Surrogate-model predictions

When CoGa3(001) grown on Ge(100) is calculated with ML-r2SCAN+rVV10 (remark: this method failed a lab check: work of separation), the work of separation is 2.1 J/m².